Formula; Symmetry; System; Method; Remark; Result
AuSn(10-11) (P63/mmc)/Cu2ZnSnS4(100) (I-4) interface; -; -; ML-r2SCAN+rVV10; this method failed a lab check; interface separation energy 1.15 J m⁻²
NaP; P212121; C on P's site; ML-DFT-HSE06; further charges may be stable; charge-state transition level (-1/0) referenced to the VBM 0.86 eV